ML-HSE06 predicts that the (010) surface of Cs2MnSnTe4 [Fddd] (from the bulk band edges) has an ionization potential of 5.14 eV.